Rough figures, taken from calculations and perturbed at random

approximate HSE06 predicts that a C(N)-Hf(Al) pair in wurtzite AlN in P63mc has an association energy (positive = bound) for EF at the CBM of -0.04 eV.